Estimates, from a fitted model

For each compound: ML-estimated band gap [eV]; ML-estimated hardness [gigapascals]; ML-estimated bulk modulus [gigapascals]; ML-estimated Young modulus [gigapascals]; ML-estimated formation enthalpy [eV/atom]
GaN<sub>0.96</sub>Sb<sub>0.04</sub>, 2.45 15.1 188 262 -0.64
Na<sub>2</sub>ZnC<sub>4</sub>O<sub>8</sub>, 4.14 2.81 42.9 53 -1.59
Zn<sub>2</sub>HgIn<sub>4</sub>Se<sub>11</sub>Pt<sub>2</sub>, 1.24 1.96 42.6 52 -0.58
Cd<sub>0.88</sub>Be<sub>0.12</sub>Te, 1.77 0.99 43.5 41.2 -0.49
CsSi5BO12, 7.75 9.3 79 122 -3.01
Mn<sub>0.1</sub>Fe<sub>0.9</sub>S<sub>1.92</sub>, 0.91 6.8 126 219 -0.53
Ca2CuH2WO7, 2.80 5.01 81 93 -2.19
K<sub>1.9</sub>Cu<sub>0.1</sub>V<sub>3</sub>O<sub>8</sub>, 0.85 4.02 41.8 52 -2.46